Estimates, from a fitted model

For each compound: ML-estimated energy of formation [eV/atom]; ML-estimated thermal conductivity κ [W m⁻¹ K⁻¹]; ML-estimated modulus of compression [GPa]; ML-estimated polycrystalline shear modulus [GPa]
BaPdF6, -2.55 1.43 46 21.3
AsO, -1.04 3.71 16 11.2
Mg2Sb, -0.38 5.2 39 19.4
RbP13, -0.13 3.62 19 13.6
Mg2Cd11, -0.03 69 48 18.2
Sr(HO)2 (P-3m1, #164), -2.01 8.5 31 19.4
BaLaNaO3, -2.94 1.54 75 39.2
Pr2Ti2O7 (Fd-3m, #227), -3.62 1.86 180 88
Tm3Hg2, -0.49 14.1 68 30.9
KCo(SO4)2, -1.68 3.06 37 26.3
ZrB6, -0.34 47.2 190 101
Fe3N1.078O0.02, -0.09 9.5 160 70
GdSc2, -0.13 9.3 49 28.6
Ag1.692Cu0.108Se, -0.13 0.252 60 13.1
RbYH4 (P21/c, #14), -0.48 2.85 23 15.8
C2 TlNbOCl4, -1.63 0.59 18 9.8
ZnGeO3, -1.94 7.2 200 64
FeAg2PbS4, -0.34 1.02 52 14.5
Ca2FeSbO6, -2.46 4.18 170 85
RbBH3.92F0.08, -0.45 1.81 14 7.0
BiS0.33Se0.67I (Pnma, #62), -0.37 0.59 24 11.8
In2TaO2, -1.61 11.9 90 39.5
Rb3Sc3Nb2O11, -3.15 2.07 100 51
Nb2O9Sr3Zn, -3.04 2.09 150 62
Yb3Al2, -0.36 4.72 41 24.4
Cl2O, 0.02 2.39 9 5.2
NaP4, -0.25 2.72 21 12.3
K2GdF5, -3.70 1.89 41 19.5
O9H11, -0.57 2.41 14 8.2
ZrO0.279N0.651, -2.20 29.0 220 127
Pr0.06La0.94Au0.947Sb2, -0.84 13.6 75 31.0
ZrAs0.056N0.504, -1.46 13.6 170 88